Approximate values from a learned model for possibly hypothetical materials (not first-principles results):

Calculations on the (101) tetragonal Cd4PS2I surface [I-42m] with ML-r2SCAN yield an ionization potential (IP) of 5.93 eV.
Calculations on the (0001) rhombohedral ZrSi2N4 surface [R-3m] with ML-r2SCAN yield an ionization potential (IP) of 6.53 eV.
With ML-r2SCAN+rVV10, we obtain for the (0001) trigonal CaAl2O6 surface [P-31m] an ionization potential (IP) of 4.15 eV.
Calculations on the (120) orthorhombic ordered Hg0.5Zn0.5Se surface [Pna21] with ML-r2SCAN+rVV10 yield an ionization potential (IP) of 5.67 eV.
With ML-r2SCAN+rVV10, we obtain for the (20-1) surface of SnPF5 [C2/c] an ionization potential (IP) of 7.14 eV.
With ML-r2SCAN+rVV10, we obtain for the (010) monoclinic In2AlAsS3 surface [Cm] an ionization potential (IP) of 5.91 eV.
With ML-r2SCAN+rVV10, we obtain for the (11-20) rhombohedral AlSnGeAs surface [R3m] an ionization potential (IP) of 4.89 eV.
With ML-r2SCAN, we obtain for the (001) tetragonal Na2Mg2OS2 surface [I4/mmm] an ionization potential (IP) of 4.23 eV.